1. amorphous Si83B13Ga4 oxide: ML-DFT (r2SCAN) (remark: a learned potential made the glass) static dielectric constant 3.81